{"formula": "amorphous Te59Ge26As15", "xc": "ML-DFT-HSE06", "remark": "a learned potential made the glass", "estimated gap without tail states [eV]": 1.30}